Calculated results with some random noise added

With approximate HSE06, we obtain for Al on Hf's site next to a vacancy of O in HfO2 (Pca21) a (0/+1) thermodynamic transition level above the valence band edge of 4.28 eV.
Calculations on the Ga<sub>Si</sub>–N<sub>C</sub> complex in 4H-SiC (P6<sub>3</sub>mc, No. 186) with approximate HSE06 yield a pairing energy for Ga<sub>Si</sub><sup>-1</sup> + N<sub>C</sub><sup>+1</sup> ⇌ (Ga<sub>Si</sub>–N<sub>C</sub>)<sup>0</sup> (energy cost of separating the pair) of 0.92 eV.
With approximate HSE06, we obtain for the Mg<sub>Ga</sub>–Mn<sub>Ga</sub> complex in hexagonal GaN a (0/+1) thermodynamic transition level below the conduction band edge of 2.21 eV.